# Surrogate-model predictions (not calculations)

- RaMn(CO₃)F₂ (P6₃/m): ML-r2SCAN+U estimated energy gap 4.5 eV